interface between beryllium (0001) and silicon carbide (10−10) (4H type)
functional: ML-r2SCAN+rVV10 with HSE06 band edges
electron barrier: 1.54 eV